Estimates, from a fitted model

# ML-estimated band gap [electron-volts]; ML-estimated shear modulus G [GPa]
Sr₀.₈₅Ba₀.₁₅MoO₄: 4.5, 33.1
Cs₂EuSiS₄: 2.5, 11.9
Pd₀.₆Pt₀.₄Se₂: 0.67, 25.9
PbSe₀.₉O₀.₁: 0.30, 26.2
MoSe₁.₉Te₀.₁: 1.4, 33.9
Li₂GeWO₆: 4.0, 63
InHg₄As₁.₉₆Cl₄.₀₄: 2.1, 11.2
Ga₀.₅₂Ge₀.₄₈: 0.71, 36.2